ML estimates for real and hypothetical materials (not first-principles results):

Calculations on Zr3Ru2WGa3 (space group P-62m) with ML-DFT-r2SCAN yield a λ_dip (reflectance) of 589 nm.
Calculations on La5YAg6 (space group P-62m) with ML-DFT-r2SCAN yield a λ_dip (reflectance) of 514 nm.
Calculations on Ti7BeSi3NiOs3 (space group Im-3m) with ML-DFT-r2SCAN yield a λ_dip (reflectance) of 506 nm.
With ML-DFT-r2SCAN, we obtain for ZrPd2Ga (space group Pnnm) a λ_dip (reflectance) of 469 nm.
With ML-DFT-r2SCAN, we obtain for ScPt2Ga4 (space group I4/mmm) a λ_dip (reflectance) of 554 nm.
With ML-r2SCAN+rVV10, we obtain for BiTeS (space group Cccm) a λ_dip (reflectance) of 567 nm.
Calculations on Sc3Pt2MgSn3 (space group P-62m) with ML-DFT-r2SCAN yield a λ_dip (reflectance) of 462 nm.
Calculations on NbWTe4 (space group Cm) with ML-r2SCAN+rVV10 yield a λ_dip (reflectance) of 601 nm.
With ML-DFT-r2SCAN, we obtain for RhPtGe (space group F-43m) a λ_dip (reflectance) of 469 nm.
With ML-DFT-r2SCAN, we obtain for YTi2SnN (space group P2/m) a λ_dip (reflectance) of 527 nm.
With ML-r2SCAN+rVV10, we obtain for Al3Tl3GaSb7 (space group C2) a λ_dip (reflectance) of 526 nm.
Calculations on Co6Ga2CN (space group P-4m2) with ML-DFT-r2SCAN yield a λ_dip (reflectance) of 436 nm.